Task: estimate the ML-r2SCAN+rVV10 result for SnPuCsTe3 (P2_1/m, monoclinic).
Answer: hole effective mass m_h* 1.55 m0

Q: What does ML-r2SCAN+rVV10 give for NpHg2O4 (P2_1/c, monoclinic)?
A: The hole effective mass m_h* is 2.46 m0.

Q: What does ML-r2SCAN+U+rVV10 give for Cs2Na10Cr3I2Cl18 (P21)?
A: The hole effective mass m_h* is 15.1 m0.

Q: What does ML-r2SCAN give for AuBaCsGe (R-3c, rhombohedral)?
A: The hole effective mass m_h* is 1.10 m0.

Task: estimate the ML-r2SCAN result for AgAsS2 (P-1, triclinic).
Answer: hole effective mass m_h* 1.44 m0

Task: estimate the ML-r2SCAN+rVV10 result for C6H8Ag2O4 (P-1, triclinic).
Answer: hole effective mass m_h* 3.6 m0

Task: estimate the ML-r2SCAN+rVV10 result for Sn3V2Ba6GeS17 (P-1, triclinic).
Answer: hole effective mass m_h* 14.6 m0

Task: estimate the ML-r2SCAN result for VNaTeO6 (P-31c, trigonal).
Answer: hole effective mass m_h* 6.4 m0